# Predictions of a model fitted to DFT for possibly hypothetical materials (not first-principles results)

With ML-r²SCAN+rVV10 with HSE06 band edges, we obtain for a sulfur-on-silver antisite defect in Ag2Np2MgK2S7 (Imm2) (remark: further charges may be stable) a transition level ε(0/−) measured from the VBM of 0.81 eV.
Calculations on chromium substituting for tellurium in GeTe2O6 (P21/c) with ML-DFT-HSE06 (remark: further charges may be stable) yield a transition level ε(0/−) measured from the VBM of 2.41 eV.
With ML-DFT-HSE06, we obtain for antimony substituting for selenium in GeIrSe (P21) (remark: further charges may be stable) a transition level ε(0/−) measured from the VBM of 0.01 eV.
Calculations on nitrogen substituting for oxygen in W2BaTeO9 (P21) with ML-r²SCAN with HSE06 band edges (remark: further charges may be stable) yield a transition level ε(0/−) measured from the VBM of 1.63 eV.
Calculations on a nitrogen interstitial in ordered Mg0.25Zn0.75CN2 (Cc) with ML-DFT-HSE06 (remark: further charges may be stable) yield a transition level ε(0/−) measured from the VBM of 2.20 eV.
With ML-r²SCAN with HSE06 band edges, we obtain for tungsten substituting for antimony in InScSr3Sb4 (P3m1) (remark: further charges may be stable) a transition level ε(0/−) measured from the VBM of 0.25 eV.
Calculations on magnesium substituting for indium in In2AgPSe2 (I-4m2) with ML-DD-RSH-CAM (remark: further charges may be stable) yield a transition level ε(0/−) measured from the VBM of 0.07 eV.
With ML-r²SCAN+rVV10 with HSE06 band edges, we obtain for Be vacancy in Zn3BeTe4 (I-42m) (remark: further charges may be stable) a transition level ε(0/−) measured from the VBM of 0.23 eV.
Calculations on a sodium vacancy in InNa3K6Sb4 (P63/mmc) with ML-r²SCAN+rVV10 with HSE06 band edges (remark: further charges may be stable) yield a transition level ε(0/−) measured from the VBM of 0.34 eV.
Calculations on gallium substituting for arsenic in As2SeS2 (P21/c) with ML-r²SCAN+rVV10 with HSE06 band edges (remark: further charges may be stable) yield a transition level ε(0/−) measured from the VBM of 1.42 eV.
With ML-r²SCAN+rVV10 with HSE06 band edges, we obtain for scandium substituting for aluminum in AlPS4 (P-42c) (remark: further charges may be stable) a transition level ε(0/−) measured from the VBM of 3.33 eV.
Calculations on magnesium substituting for erbium in Ag2ErTbSe4 (Cmm2) with ML-DFT-HSE06 (remark: further charges may be stable; 4f levels left out) yield a transition level ε(0/−) measured from the VBM of 0.01 eV.
Calculations on O on Te's site in CdAl2Te4 (I-4) with ML-DFT-HSE06 (remark: further charges may be stable) yield a transition level ε(0/−) measured from the VBM of 1.99 eV.
With ML-r²SCAN with HSE06 band edges, we obtain for aluminum substituting for germanium in TiGe2O6 (C2/c) (remark: further charges may be stable) a transition level ε(0/−) measured from the VBM of 1.52 eV.
With ML-DFT-HSE06, we obtain for lithium substituting for beryllium in beta-BeO (remark: further charges may be stable) a transition level ε(0/−) measured from the VBM of 0.91 eV.
With ML-r²SCAN+rVV10 with HSE06 band edges, we obtain for Se vacancy in CdZn4S4Se (Imm2) (remark: further charges may be stable) a transition level ε(0/−) measured from the VBM of 2.56 eV.
With ML-r²SCAN with HSE06 band edges, we obtain for nickel substituting for aluminum in Al4SrP4Se (R3m) (remark: further charges may be stable) a transition level ε(0/−) measured from the VBM of 0.76 eV.
With ML-r²SCAN with HSE06 band edges, we obtain for aluminum substituting for silicon in MgCaSi2O6 (C2/c) (remark: further charges may be stable) a transition level ε(0/−) measured from the VBM of 1.61 eV.
Calculations on lithium substituting for magnesium in ordered MgSnAs0.5P1.5 (C2) with ML-DFT-HSE06 (remark: further charges may be stable) yield a transition level ε(0/−) measured from the VBM of 0.09 eV.
With ML-r²SCAN with HSE06 band edges, we obtain for phosphorus substituting for silicon in CdCu2SiTeSe3 (Cm) (remark: further charges may be stable) a transition level ε(0/−) measured from the VBM of 1.21 eV.
With ML-DD-RSH-CAM, we obtain for Sn on Bi's site in BiGaTeO6 (P312) (remark: further charges may be stable) a transition level ε(0/−) measured from the VBM of 2.67 eV.
With ML-r²SCAN+rVV10 with HSE06 band edges, we obtain for Sr on Ba's site in BaNi2SnSeS3 (P1) (remark: further charges may be stable) a transition level ε(0/−) measured from the VBM of 1.47 eV.
With ML-r²SCAN with HSE06 band edges, we obtain for aluminum substituting for boron in PbNaB5O9 (P21/c) (remark: further charges may be stable) a transition level ε(0/−) measured from the VBM of 5.24 eV.
With ML-DFT-HSE06, we obtain for chlorine substituting for oxygen in GaAgO2 (R-3m) (remark: further charges may be stable) a transition level ε(0/−) measured from the VBM of 2.41 eV.